Surrogate-model predictions for known or invented materials (not first-principles results):

Ru3Pt gate on a-Al2O3 | ML-r²SCAN (remark: a learned potential made the glass; this method failed a lab check) | effective work function: 4.79 eV
crystalline TiZrN2 gate on a-HfSiO4 | ML-r²SCAN (remark: a learned potential made the glass; this method failed a lab check) | effective work function: 3.78 eV
Zn3Nb gate on a-Al2O3 | ML-r²SCAN (remark: a learned potential made the glass; this method failed a lab check) | effective work function: 3.89 eV
crystalline V3AlN4 gate on a-HfSiO4 | ML-r²SCAN (remark: a learned potential made the glass; this method failed a lab check) | effective work function: 4.11 eV
Nb3Si gate on a-Al2O3 | ML-r²SCAN (remark: a learned potential made the glass; this method failed a lab check) | effective work function: 3.92 eV
crystalline NbPt on amorphous Al2O3 | ML-r²SCAN (remark: a learned potential made the glass; this method failed a lab check) | effective work function: 4.52 eV
crystalline Ir3Be gate on a-ZrO2 | ML-r²SCAN (remark: a learned potential made the glass; this method failed a lab check) | effective work function: 4.72 eV
crystalline Cr3Hf on amorphous ZrO2 | ML-r²SCAN (remark: a learned potential made the glass; this method failed a lab check) | effective work function: 3.66 eV
crystalline Tc3AlC4 on amorphous ZrO2 with 7 O/nm² between them | ML-r²SCAN (remark: a learned potential made the glass; this method failed a lab check) | effective work function: 4.18 eV
IrTc gate on a-ZrO2 | ML-r²SCAN (remark: a learned potential made the glass; this method failed a lab check) | effective work function: 4.51 eV
YNi gate on a-ZrO2 | ML-r²SCAN (remark: a learned potential made the glass; this method failed a lab check) | effective work function: 3.59 eV
SbSi3 gate on a-ZrO2 | ML-r²SCAN (remark: a learned potential made the glass; this method failed a lab check) | effective work function: 3.92 eV